Estimated by a model fitted to DFT

| Compound | Theory | Remark | Work of separation [J/m²] |
|---|---|---|---|
| cubic Al(100) covered by cubic CoGa(110) | estimated r2SCAN+rVV10 | - | 2.87 |
| Ga(010) on SrO(110) (rock salt structure) | estimated r2SCAN+rVV10 | this method failed a lab check: a work of adhesion's change between two substrates | 1.48 |
| tetragonal TaP(001) covered by cubic YbIn(110) | estimated r2SCAN+rVV10 | - | 3.1 |
| orthorhombic SrCaSn(100) covered by hexagonal SrPd5(0001) | estimated r2SCAN+rVV10 | this method failed a lab check: work of separation | 2.54 |
| cubic LaRu2(100) covered by hexagonal Ru(10-10) | estimated r2SCAN+rVV10 | - | 4.21 |
| cubic ZrO2(110) covered by cubic Ge(111) | estimated r2SCAN+rVV10 | - | 1.18 |
| Pb(001) on Sn-ended CaSnO3(010) (orthorhombic perovskite structure) | estimated r2SCAN+rVV10 | this method failed a lab check: a work of adhesion's change between two substrates | 0.83 |
| trigonal BaMg2P2(10-11) covered by tetragonal WB(001) | estimated r2SCAN+rVV10 | this method failed a lab check: work of separation | 1.03 |